Estimated by a model fitted to DFT

{"compound": "α-quartz SiO2", "system": "Ga_Si substitution paired with interstitial H", "method": "ML-predicted HSE06", "remark": "shallow levels aren't counted", "transition level below conduction band (+1/0) [eV]": 7.55}
{"compound": "monoclinic HfO2", "system": "single La atom replacing Hf adjacent to Cd substituting for Hf", "method": "ML-estimated HSE06", "remark": "shallow levels aren't counted", "charge transition level (+1/0) below the conduction band minimum [eV]": 5.43}